Learned estimates of DFT results.

We ran ML-r2SCAN meta-GGA on a (112) slab of K2SeCl4 (space group I4/mmm) and found that its ionization energy is 5.62 eV.
When a (010) slab of SrGd2NiO5 (space group Immm) is calculated with ML-r2SCAN+U, the ionization energy is 5.54 eV.
We ran ML-r2SCAN meta-GGA on a (10-12) slab of AuScO2 (space group P63/mmc) and found that its ionization energy is 4.73 eV.
We ran ML-r2SCAN+U on a (110) slab of RbTl2MoF6 (space group Fm-3m) and found that its ionization energy is 4.81 eV.
We ran ML-r2SCAN meta-GGA on a (111) slab of Ga4GeSe4 (space group Pa-3) and found that its ionization energy is 5.77 eV.
When a (100) slab of GeCO4 (space group Cmmm) is calculated with ML-r2SCAN meta-GGA, the ionization energy is 8.05 eV.
We ran ML-r2SCAN+rVV10 on a (11-1) slab of Tl2PtAs4Se8 (space group P-1) and found that its ionization energy is 5.26 eV.
We ran ML-r2SCAN+rVV10 on a (20-1) slab of RbCuHfSe3 (space group P21/m) and found that its ionization energy is 2.55 eV.
When a (031) slab of Be4La6O13 (space group Amm2) is calculated with ML-r2SCAN+rVV10, the ionization energy is 5.28 eV.
We ran ML-r2SCAN meta-GGA on the (100) surface of Sn2TiTcO6 (space group C2/m) and found that its ionization energy is 4.69 eV.
We ran ML-r2SCAN meta-GGA on a (001) slab of Na2ZnBe2O4 (space group Cm) and found that its ionization energy is 3.50 eV.
We ran ML-r2SCAN+rVV10 on a (010) slab of AlO(OH) (space group Pmn21) and found that its ionization energy is 5.41 eV.